compound & space group & functional & absorption of a small sphere in water (400 to 700 nm) [μm²/μm³] \\
\hline
Pd5BiTe & P4/mmm & ML-DFT-r2SCAN & 19.9 \\
Mg6CoIn2 & P-62m & ML-DFT-r2SCAN & 9.5 \\
V4WPd5 & P4/mmm & ML-DFT-r2SCAN & 11.6 \\
Ti2PtAuAl2 & P4/mmm & ML-DFT-r2SCAN & 17.5 \\
YAlNi2Si4 & Amm2 & ML-DFT-r2SCAN & 11.9 \\
PbHg30Be8TcSe40 & P1 & ML-r2SCAN+rVV10 & 9.2 \\
Ni2PtAl2 & P4/mbm & ML-DFT-r2SCAN & 18.2 \\
Ta4BP & P2/m & ML-DFT-r2SCAN & 11.6 \\
Zr2VCr7Ru10 & P4/mmm & ML-DFT-r2SCAN & 8.31 \\
Y3FeGe6Ru15 & Imm2 & ML-DFT-r2SCAN & 11.4 \\
Te7Bi3 & Cmmm & ML-r2SCAN+rVV10 & 9.1 \\
Pu3Zn24PtF8 & Pbcm & ML-DFT-r2SCAN & 14.8 \\
Ta4Hf5Pt & P4/mmm & ML-DFT-r2SCAN & 19.0 \\
Ta2PtSe2S4 & C2/m & ML-r2SCAN+rVV10 & 7.06 \\
Sc3IrAl3Sn2 & P-62m & ML-DFT-r2SCAN & 10.4 \\
La2Ni4GeP3 & P4mm & ML-DFT-r2SCAN & 17.8 \\
Ta2Pt3Ge5 & Imm2 & ML-DFT-r2SCAN & 10.1 \\
Ti2Se5 & P1 & ML-r2SCAN+rVV10 & 10.3 \\
Nb7V14GaCu3Ag7 & Pmm2 & ML-DFT-r2SCAN & 12.2 \\
AuZn4 & Ccce & ML-DFT-r2SCAN & 9.2 \\
Zr4AgGa3 & I4/mmm & ML-DFT-r2SCAN & 14.3 \\
ScHf2As9 & P4/mmm & ML-DFT-r2SCAN & 11.3 \\
Pu2S & P63/mmc & ML-DFT-r2SCAN & 18.0 \\
Sr2MgZnCu8 & P4/nmm & ML-DFT-r2SCAN & 28.2 \\
Ca2PtGa7 & P-4m2 & ML-DFT-r2SCAN & 12.2 \\
AgRh3 & I4/mmm & ML-DFT-r2SCAN & 8.66 \\
TmMgSi & P-62m & ML-DFT-r2SCAN & 11.3 \\
TaCu4 & I4/m & ML-DFT-r2SCAN & 12.6 \\
MgNi6Al8 & R-3 & ML-DFT-r2SCAN & 17.4 \\
TlCu2Se2 & I4/mmm & ML-DFT-r2SCAN & 8.42 \\
Si2AuB & R-3m & ML-DFT-r2SCAN & 11.0 \\
BaPdIn4 & C2/m & ML-DFT-r2SCAN & 17.2 \\